Surrogate-model predictions

Pm3̄m Ba₃SnO (100) covered by Cmcm ZrSi (001) was studied in estimated r2SCAN+rVV10, where its interface separation energy equals 1.3 J/m². I4/mcm Ta₂Si (211) covered by I4/mmm In (101) was studied in estimated r2SCAN+rVV10, where its interface separation energy equals 2.4 J/m². Within estimated r2SCAN+rVV10, P6/mmm TiB2(10-12) on P4/nmm LaSF(101) (remark: this method failed a lab check: work of separation) is found to have an interface separation energy of 1.6 J/m². Fm3̄m Cu (110) covered by P6/mmm SrPd₅ (112̄1) was studied in estimated r2SCAN+rVV10, where its interface separation energy equals 3.1 J/m². Pm-3n Nb3Te(111) on Fm-3m ThN(111) was studied in estimated r2SCAN+rVV10, where its interface separation energy equals 2.9 J/m². Within estimated r2SCAN+rVV10, Pnma NiSi (001) covered by Cmcm TaB (010) is found to have an interface separation energy of 4.5 J/m². Within estimated r2SCAN+rVV10, Fd-3m Ge(110) on Pa-3 PtP2(100) is found to have an interface separation energy of 2.2 J/m². Within estimated r2SCAN+rVV10, Immm LiC(112) on Fm-3m Rb2O(110) is found to have an interface separation energy of 0.7 J/m². a Co (0001) coating on Al-terminated Ta₂AlC (0001) was studied in estimated r2SCAN+rVV10 (remark: this method has passed no lab check, and failed one on pairs that react), where its work of interfacial separation per unit area equals 3.9 J/m². Fm3̄m K₂O (110) covered by P6₃mc CdS (101̄0) was studied in estimated r2SCAN+rVV10, where its interface separation energy equals 0.8 J/m². Pm-3m YPd3(111) on C2/m Hf2Te(100) was studied in estimated r2SCAN+rVV10, where its interface separation energy equals 2.4 J/m². Pm3̄m SrTiO₃ (100) covered by P6₃mc MoN (101̄0) was studied in estimated r2SCAN+rVV10 (remark: this method failed a lab check: work of separation), where its interface separation energy equals 2.3 J/m².